In place of calculations or measurements, all entries below give a machine-learned model's estimate of what the named method would yield. Some random noise has been added.

What does estimated r2SCAN give for the minimum segregation energy (interface minus semiconductor interior, at the most favourable site) of the In_Ge substitutional defect at the buried interface of Zr (hcp)-covered Ge(111) (remark: an idealized interface)? -0.65 eV.
The best-site segregation energy obtained with estimated r2SCAN for the Al interstitial at the buried interface of amorphous Tm0.9Zn0.1O1.45-covered Ge(001) (remark: an idealized interface; a learned potential made the glass) is -8.79 eV.
For Ni(111) on rutile-type SnO2(100) with C at 0.46 monolayer coverage trapped beneath the film (remark: this method failed a lab check: a work of adhesion's change between two substrates), estimated r2SCAN+rVV10 gives the relaxed separation energy per unit area as 1.19 J/m2.
System: the F interstitial added to a dopant-vacancy complex of composition Zn3V in Si (Fd-3m) (remark: all defects neutral); functional: estimated HSE06; interstitial trapping energy: 3.3 eV.
For a system consisting of Ti at an interstitial site next to Pd at an interstitial site in C, the estimated HSE06 neutral complex binding energy is 3.88 eV.
With estimated r2SCAN+rVV10, the work of adhesion (energy per area to part the interface into relaxed surfaces, leaving the impurity where the energy is lower) for a film of Cu(001) on YOF(0001) (rhombohedral oxyfluoride structure) with Cr at a dose of 1.1e15 cm^-2 at the interface (remark: this method failed a lab check: a work of adhesion's change between two substrates) is about 0.7 J/m².
Using estimated HSE06, we find that the association energy (energy released on pairing, with all species neutral) for a pair of adjacent defects in La2O3 comprising the W interstitial and Ge on the La sublattice is about 3.04 eV.
Estimated HSE06 defect-defect binding energy for Bi on the Zn sublattice and the Ni_i defect on neighbouring sites in zinc-blende ZnTe (remark: all defects neutral): 0.8 eV.
Question: For B occupying one Ge site at the interface between Au (fcc) and Ge(111) (remark: an idealized interface), what is the best-site segregation energy (interface minus semiconductor interior) in estimated r2SCAN? Answer: -0.1 eV.
As for a pair of adjacent defects in quartz-type GeO2 comprising the Hf-on-Ge substitution and Zr substituting for Ge, the pair binding energy (energy of the isolated neutral defects minus that of the neutral pair) with estimated HSE06 comes out at 0.4 eV.
For S at a site normally held by As in the first coordination shell of Sb occupying one As site in zinc-blende AlAs, the binding energy (separated minus paired, all defects neutral) at the estimated HSE06 level of theory is about 0.3 eV.
As for a single Au interstitial adjacent to one Y atom in place of a host In atom in bixbyite In2O3, the defect binding energy (pair and separate parts all uncharged, positive means bound) with estimated HSE06 comes out at 0.1 eV.
Going by estimated HSE06, the neutral-interstitial binding energy for the vacancy-dopant cluster Be4V in silicon after capturing an extra Sc atom between lattice sites should be 3.26 eV.
The estimated HSE06 prediction for the defect-pair binding energy (all species neutral, positive for attraction) of the Au interstitial as a nearest neighbour of Pd substituting for Al in rhombohedral LaAlO3 is 1.65 eV.
